Estimated by a model fitted to DFT

{"formula": "monoclinic zirconium(IV) oxide", "case": "interstitial gold diffusion, q = +1", "xc": "ML-predicted r2SCAN", "migration barrier [eV]": 2.29}